| Formula | Symmetry | Theory | Reflectance at 550 nm [%] |
|---|---|---|---|
| Hf$_{3}$Fe$_{2}$Ga$_{3}$Ge | P$\bar{6}$2m | ML-DFT-r2SCAN | 53.4 |
| Ag$_{4}$Mo$_{3}$Ru$_{4}$W | Immm | ML-DFT-r2SCAN | 63.1 |
| Sr2Pt3AgZn4 | P-4m2 | ML-DFT-r2SCAN | 61.3 |
| AgCuZnGeTe4 | I-4 | ML-r²SCAN+rVV10 | 29.1 |
| V4SnC2As | P-6m2 | ML-DFT-r2SCAN | 50.3 |
| Y3Se4 | Fd-3m | ML-DFT-r2SCAN | 16.8 |
| Ac8NTe3S3 | R-3m | ML-r²SCAN+rVV10 | 21.4 |
| AgZn$_{2}$Te | Pmm2 | ML-DFT-r2SCAN | 49.8 |
| Hf$_{2}$ZnCu$_{2}$IrW | F$\bar{4}$3m | ML-DFT-r2SCAN | 51.3 |
| Hf$_{2}$Ta$_{3}$Ir | P6$_{3}$/mmc | ML-DFT-r2SCAN | 60.0 |
| Sc$_{3}$GaS$_{2}$ | Immm | ML-DFT-r2SCAN | 45.7 |
| Sr2Bi3Si | Imm2 | ML-DFT-r2SCAN | 46.6 |
| AgAs$_{4}$Se$_{8}$ | R$\bar{3}$m | ML-DFT-r2SCAN | 47.8 |
| Dy$_{2}$Au$_{2}$Sn | P4$_{2}$/mnm | ML-DFT-r2SCAN | 58.6 |
| Gd$_{2}$PdP$_{2}$ | P6$_{3}$/mmc | ML-DFT-r2SCAN | 39.3 |
| Ti$_{3}$V$_{2}$Ga$_{3}$ | Immm | ML-DFT-r2SCAN | 55.1 |
| Fe8Si4Ni4Pd3Rh | I4/m | ML-DFT-r2SCAN | 55.3 |
| TiAlInGe | P3212 | ML-DFT-r2SCAN | 56.3 |
| Sc$_{2}$RhCd$_{2}$ | I4/mmm | ML-DFT-r2SCAN | 49.2 |
| SmSrNi2 | Amm2 | ML-DFT-r2SCAN | 51.6 |
| Sc$_{4}$Te$_{7}$ | P$\bar{4}$2m | ML-r²SCAN+rVV10 | 40.1 |
| NbCr$_{3}$Al$_{2}$C$_{2}$ | P3m1 | ML-DFT-r2SCAN | 47.6 |
| LaPtInH$_{2}$ | Pmn2$_{1}$ | ML-DFT-r2SCAN | 42.8 |
| Li$_{3}$MoSn$_{2}$ | P4/mmm | ML-DFT-r2SCAN | 55.1 |
| Zr$_{8}$Ti$_{6}$Ga$_{9}$Pd$_{5}$Pt$_{2}$ | Cm | ML-DFT-r2SCAN | 53.5 |
| CaC$_{6}$ | P6/mmm | ML-DFT-r2SCAN | 70.3 |
| Ti$_{5}$Cr$_{2}$Ni$_{12}$Ir$_{8}$Rh$_{3}$ | P6/mmm | ML-DFT-r2SCAN | 63.5 |
| Sr$_{2}$PtZn$_{7}$ | P$\bar{4}$m2 | ML-DFT-r2SCAN | 73.3 |
| Rh2Sb | Fm-3m | ML-DFT-r2SCAN | 52.2 |
| LaY$_{4}$TeAsS$_{3}$ | P$\bar{4}$ | ML-r²SCAN+rVV10 | 18.4 |
| CaLaNi4Si2 | P-6m2 | ML-DFT-r2SCAN | 49.1 |
| ScYAl2 | P4/mmm | ML-DFT-r2SCAN | 60.6 |